Estimated by a model fitted to DFT

compound & space group & system & functional & migration barrier [eV] \\
\hline
HfO2 & P21/c & Fe migration by the interstitial mechanism, monoclinic, charge +2 & ML-HSE06 & 3.49 \\